Compound & Space group & Case & Method & Remark & Result \\
\hline
CsPrTe2 & R-3m & - & ML-HSE06 & - & electronic permittivity 5.75 \\
Sc8Al32Cu3Pd3 & P4/mmm & - & ML-r2SCAN & - & plasma frequency 3.18 eV \\
Ba4TeS3 & I-42m & temperature: 300 & ML-r2SCAN+rVV10 & - & mean lattice thermal conductivity with one isotope of each element at 300 K by the Boltzmann equation in r2SCAN 2.44 W/(m K) \\
ZrGe8Si15S48 & P1 & - & ML-r2SCAN & - & electronic permittivity by r2SCAN 5.19 \\
HfGe2(0001) slab & P6222 & - & ML-PBEsol & - & work function 4.00 eV \\
SrBe2N2 & I4/mcm & native N interstitial & ML-r2SCAN with HSE06 band edges & further charges may be stable & transition level above valence band (+1/0) 0.78 eV \\
ScZnAl2 & P4/mmm & (212) surface & ML-r2SCAN & - & surface energy 1.57 J/m2 \\
double-layer Bi5P2Te4 & - & - & ML-r2SCAN+rVV10 & this method failed a lab check & work of separation 0.344 J/m² \\
GeSi2Se6 & I-42d & - & ML-r2SCAN+rVV10 & without LO-TO splitting & highest zone-center phonon 460 cm-1 \\
InAs0.0625P0.9375/In0.375Al0.625As0.75P0.25 on InP(001) & - & - & ML-HSE06 + SOC & this method failed a lab check & electron barrier from the first layer into the second 0.53 eV \\
Y3Ni2Rh2Si4 & Immm & - & ML-PBEsol & - & estimated band gap 0.00 eV \\
GaAs/Al0.25Ga0.75As0.0625P0.9375 on GaP(110) & - & - & ML-HSE06 + SOC & this method failed a lab check & electron barrier from the first layer into the second 0.12 eV \\